Surrogate-model predictions

Within ML-HSE06, a nearest-neighbor pair of a Lu_Hf substitution and a F atom occupying an O site in polar orthorhombic HfO2 is found to have a binding energy for F_O(+1) + Lu_Hf(-1) → F_O–Lu_Hf(0) of 0.42 eV.
A vacant O site beside As at an O site in α-Al2O3 (R-3c) was studied in ML-estimated HSE06, where its defect-pair binding energy for As_O(+2) + v_O(+2) → As_O–v_O(+4) equals -0.02 eV.
Within surrogate HSE06, the 1NN complex of an extra H atom between lattice sites with the Ga_Si substitutional defect in α-quartz SiO2 is found to have a pair binding energy at total charge 0 of 1.81 eV.
Within ML-HSE06, Fe on Ga's site next to Y on Ga's site in wurtzite GaN is found to have a binding energy for all-neutral constituents of 0.07 eV.